Al$_7$Nb$_9$BaO$_{34}$ in No. 2 by ML-r²SCAN+U -> electron effective mass m* 10.1 mₑ
amorphous Al$_2$O$_3$–Nb$_2$O$_5$–Ta$_2$O$_5$ (63 mol% Al$_2$O$_3$, 25 mol% Nb$_2$O$_5$, 12 mol% Ta$_2$O$_5$) by ML-r²SCAN+rVV10 (remark: a learned potential made the glass) -> formation energy E$_f$ -3.08 eV/atom